Estimates, from a fitted model

Columns: ML-estimated E_g [eV]; ML-estimated compression modulus [gigapascals]; ML-estimated volume per atom [Å³]; ML-estimated melting point [K]; ML-estimated Young's modulus [GPa]
HI3Rb 2.87 9 38.1 453 11.1
YTiTa0.9Nb0.1O6 3.65 150 11.99 2082 193
CsMgBr3 6.54 15 33.1 811 17.9
CsZnAs 1.21 32 30.6 1173 53
LiBiSe2 0.21 40 24.1 1120 52
H6K2PbS6 2.34 14 19.63 579 16.7
AlBaFeO4 3.28 90 15.26 1849 99
Ba2Cd0.9Co0.1TeO6 2.96 130 14.43 1821 140